| Compound | Space group | Theory | C_abs/V of a small sphere in water (700–1350 nm) [μm²/μm³] |
|---|---|---|---|
| Hf₂GeAl | P2₁/m, No. 11 | ML-DFT (r2SCAN) | 5.86 |
| ZrZn2Cu7Te2Pt | C2/m | ML-DFT (r2SCAN) | 4.64 |
| PdCu₂S₄ | Imma, No. 74 | ML-DFT (r2SCAN) | 5.94 |
| Pd₂ZrFe₈ | C2/m, No. 12 | ML-DFT (r2SCAN) | 4.40 |
| SnRuHf₂ | P4/mmm, No. 123 | ML-DFT (r2SCAN) | 4.47 |
| Pt₄LaCa | F4̄3m, No. 216 | ML-DFT (r2SCAN) | 4.87 |
| ZnZr₃ | Pmma, No. 51 | ML-DFT (r2SCAN) | 4.01 |
| CdTa | P4/nmm, No. 129 | ML-DFT (r2SCAN) | 4.37 |
| ScZnGaGe | Pmmm | ML-DFT (r2SCAN) | 3.97 |
| Mg₂Sr₂Ge | C2/c, No. 15 | ML-DFT (r2SCAN) | 6.78 |
| Hf₃CN | Cmcm, No. 63 | ML-DFT (r2SCAN) | 6.29 |
| Mg2CIn3 | P63/mmc | ML-DFT (r2SCAN) | 3.97 |
| Rh₆Ir₂FeMn₃Ti₁₂ | P4̄2m, No. 111 | ML-DFT (r2SCAN) | 3.75 |
| Zn₃Mg₆Ca₂ | P6̄2m, No. 189 | ML-DFT (r2SCAN) | 2.24 |
| Pd₂₃IrAl₃ZrLi₃ | Cm, No. 8 | ML-DFT (r2SCAN) | 4.07 |
| Ti3CuIn | C2/m | ML-DFT (r2SCAN) | 4.27 |
| CaHf3H2 | Cmmm | ML-DFT (r2SCAN) | 5.77 |
| Sn₂GaCoSe | P4/mmm, No. 123 | ML-DFT (r2SCAN) | 1.66 |
| Sn₂InGa₃Y₃ | P6̄2m, No. 189 | ML-DFT (r2SCAN) | 3.90 |
| SnLaO₃ | R3̄c, No. 167 | ML-DFT (r2SCAN) | 23.8 |
| Sc3Pd5In | P63/mcm | ML-DFT (r2SCAN) | 6.42 |
| La2Rh3AuSb4 | C2/m | ML-DFT (r2SCAN) | 7.56 |
| Mg₃Sc₃AgSb₁₅W₃ | Pm, No. 6 | ML-r²SCAN+rVV10 | 3.54 |
| BiY₆P₃S₂ | C2/m, No. 12 | ML-DFT (r2SCAN) | 16.1 |